Machine-learning estimates, not calculations

Au(100) [Fm-3m]/SiO2(100) [I-42d] interface by ML-r2SCAN+rVV10 (remark: this method failed a lab check: work of separation) -> ideal work of separation 1.4 J/m^2
P4/mcc NbTe4(100) on P42/mnm SnO2(100) by ML-r2SCAN+rVV10 (remark: this method failed a lab check: work of separation) -> ideal work of separation 0.46 J/m^2
TiAl(001) [P4/mmm]/P2O5(100) [Pnma] interface by ML-r2SCAN+rVV10 (remark: this method failed a lab check: work of separation) -> ideal work of separation 0.73 J/m^2
Mo2C(010) [Pbcn]/Ru(10-10) [P6_3/mmc] interface by ML-r2SCAN+rVV10 -> ideal work of separation 5.17 J/m^2
Im-3m Li(110) on P63/mmc Ti3AlC2(0001) by ML-r2SCAN+rVV10 -> ideal work of separation 1.93 J/m^2
Fm-3m Ca(111) on Fm-3m PaN(100) by ML-r2SCAN+rVV10 -> ideal work of separation 1.29 J/m^2
Ta2Se(001) [P4/nmm]/Hf5Te4(110) [I4/m] interface by ML-r2SCAN+rVV10 -> ideal work of separation 0.57 J/m^2
Y2C3(100) [I-43d]/K2MgH4(001) [I4/mmm] interface by ML-r2SCAN+rVV10 (remark: this method failed a lab check: work of separation) -> ideal work of separation 0.63 J/m^2
ZnGa2S4(100) [I-4]/WO3(001) [P4/nmm] interface by ML-r2SCAN+rVV10 -> ideal work of separation 0.21 J/m^2
Co(0001) [P6_3/mmc]/SrMg2As2(0001) [P-3m1] interface by ML-r2SCAN+rVV10 (remark: this method failed a lab check: work of separation) -> ideal work of separation 1.39 J/m^2
Ti2N(210) [P4_2/mnm]/Ta5B6(010) [Cmmm] interface by ML-r2SCAN+rVV10 -> ideal work of separation 4.8 J/m^2
Pt2Si(112) [I4/mmm]/ScAs(100) [Fm-3m] interface by ML-r2SCAN+rVV10 -> ideal work of separation 1.73 J/m^2